* SnZr on amorphous ZrO2: ML-r2SCAN meta-GGA (remark: a learned potential made the glass; this method failed a lab check) gate electrode EWF 3.78 eV